compound  space group  system  theory  remark  result
rubidium calcium bromide (RbCaBr$_3$)  #62  for T = 300 K  ML-r²SCAN+rVV10  -  isotopically pure lattice thermal conductivity 0.5 W/m·K
K$_6$O$_{13}$Ta$_2$Y$_2$Zr  #4  -  ML-r²SCAN  -  heat of formation -2.9 eV/atom
Cd(0001)/V$_2$O$_5$(001)  -  -  ML-r²SCAN+rVV10 with HSE06 band edges  -  Schottky barrier height for electrons 0.5 eV
BiO$_6$SrTa  #163  single Bi ↔ Ta site swap, charge: 0  ML-r²SCAN  -  E$_f$ (close antisite pair) 0.1 eV
Li-doped Cu at 850 K  -  -  ML-r²SCAN  -  ΔG$_{seg}$ at grain boundaries -0.2 eV
Mo(100)/Sb$_2$Te$_3$ monolayer junction  -  -  ML-r²SCAN+rVV10 with HSE06 band edges  this method failed a lab check  Schottky barrier height for electrons -0.2 eV
BaThS3  Pnma  -  ML-r²SCAN  -  B$_0$ 57 GPa
Cl$_3$KRbTl  #11  -  ML-r²SCAN+rVV10  -  valence-band hole effective mass 6 m0